Rough figures, taken from calculations and perturbed at random

Compound; Space group; Case; Functional; Remark; Result
4H-SiC; P63mc; F at a site normally held by C next to the C-on-Si substitution; approximate HSE06; -; reaction energy gain for C_Si(0) + F_C(-1) → C_Si–F_C(-1) 1.63 eV
HfZrO4; Pc; Ta substituting for Hf next to an Y_Zr substitution, an ordered alloy; approximate HSE06; -; association energy for Ta_Hf(+1) + Y_Zr(0) → Ta_Hf–Y_Zr(+1) 0.19 eV
wurtzite ZnO; -; Mg on Zn's site next to interstitial Zn; approximate HSE06; Mg_Zn–Zn_i(+2) has rearranged away from the named sites; binding energy of the neutral pair 0.37 eV
α-quartz SiO2; -; complex of substitutional Al on the Si sublattice and an extra, interstitial Cu atom; approximate HSE06; -; charge-conserving binding energy for Al_Si(-1) + Cu_i(+2) → Al_Si–Cu_i(+1) 3.08 eV
C-type Y2O3; -; Ge_Y-V_Y pair; approximate HSE06; the host may rearrange around Ge_Y–v_Y(0); E_B (neutral) 3.8 eV
B3 AlAs; -; complex of Si at a site normally held by Al and the As vacancy at nearest-neighbour separation; approximate HSE06; Si_Al–v_As can rearrange into a lower defect; binding energy (positive if they attract) (Si_Al(+1) + v_As(+1) → Si_Al–v_As(+2)) 0.61 eV
hafnon (HfSiO4); -; La_Hf-N_O pair; approximate HSE06; -; fixed-charge binding energy for La_Hf(-1) + N_O(0) → La_Hf–N_O(-1) -0.32 eV
SiGe, ordered as zinc blende (the real alloy is random); -; interstitial H and the Ge monovacancy on neighbouring sites; approximate HSE06; "v_Ge–H_i(-1) can rearrange into a lower defect; v_Ge(-1) can rearrange into a lower defect"; binding energy when E_F lies at mid-gap 2.08 eV
wurtzite GaN; P63mc; carbon atom occupying a gallium site next to an extra, interstitial nitrogen atom; approximate HSE06; -; binding energy (positive if they attract) (between neutral defects) 4.42 eV
bulk 2H-WS2; -; nearest-neighbour configuration of Ta occupying one W site and N at a site normally held by S; approximate HSE06; -; defect-pair binding energy for N_S(-1) + Ta_W(-1) → N_S–Ta_W(-2) -0.46 eV
alpha-Ge; -; complex of a N_Ge substitution and an O atom at an interstitial site; approximate HSE06; -; binding energy with the Fermi level at the valence band's top 0.47 eV
ferroelectric orthorhombic HfO2; -; C_O-V_O pair; approximate HSE06; -; pair binding energy for a Fermi level at mid-gap 1.49 eV